# Values estimated by a neural network for possibly hypothetical materials (not calculations)

monoclinic Rh-Ir-Zn compound RhIrZn2 (Cm) / ML-r2SCAN meta-GGA / G: 78 GPa
tetragonal V-Mn-Ir-Ga compound VMnIrGa (I-4m2) / ML-r2SCAN meta-GGA / G: 74 GPa
trigonal Zr4IrNS2 (P-3m1) / ML-r2SCAN meta-GGA / G: 73 GPa
rhombohedral lanthanum scandium tin oxide (La2Sc2Sn2O9) (R-3m) / ML-r²SCAN+rVV10 / G: 56 GPa